Estimates for ideal, clean interfaces

| Compound | Method | Remark | W_sep [J m⁻²] |
|---|---|---|---|
| ScNi2(111)/CrB4(001) stack | ML-estimated r2SCAN+rVV10 | - | 4.37 |
| Im-3m Na(111) on P63/mmc Ta2AlC(0001) | ML-estimated r2SCAN+rVV10 | - | 1.46 |
| Im-3m Ta(100) on Cmcm BaZnOS(010) | ML-estimated r2SCAN+rVV10 | this method failed a lab check: work of separation | 1.19 |
| HoRh(111)/AcH2(111) stack | ML-estimated r2SCAN+rVV10 | - | 2.12 |
| MoSi2(001)/Sr3GeO(010) stack | ML-estimated r2SCAN+rVV10 | this method failed a lab check: work of separation | 1.82 |
| Pnma Fe3C(010) on P4/mmm PdHg(101) | ML-estimated r2SCAN+rVV10 | - | 3.09 |
| Pm-3m AuZn(100) on Fm-3m Ag(110) | ML-estimated r2SCAN+rVV10 | - | 2.27 |
| Ru(0001)/KTbS2(10-11) stack | ML-estimated r2SCAN+rVV10 | this method failed a lab check: work of separation | 1.42 |
| I41/amd WB(001) on P42/mmc PtS(101) | ML-estimated r2SCAN+rVV10 | this method failed a lab check: work of separation | 1.96 |
| NiSi(111)/Zr(10-10) stack | ML-estimated r2SCAN+rVV10 | - | 4.23 |
| Imm2 Cu2SnTe3(010) on Cmcm InVO4(010) | ML-estimated r2SCAN+rVV10 | this method failed a lab check: work of separation | 0.83 |
| Li(110) on PdCoO2(01−11) | ML-estimated r2SCAN+rVV10 | this method has passed no lab check, and failed one on pairs that react | 3.51 |
| TiAl3(112)/TlAgTe(100) stack | ML-estimated r2SCAN+rVV10 | this method failed a lab check: work of separation | 1.05 |
| ZnSiAs2(110)/Ga2AsP(100) [zincblende (110)] stack | ML-estimated r2SCAN+rVV10 | - | 1.9 |
| Pt3Sn(111) on OsB2(110) (ruthenium diboride structure) | ML-estimated r2SCAN+rVV10 | this method has passed no lab check, and failed one on pairs that react | 3.26 |
| Ir(110)/Li2AgSb(110) stack | ML-estimated r2SCAN+rVV10 | this method failed a lab check: work of separation | 3.17 |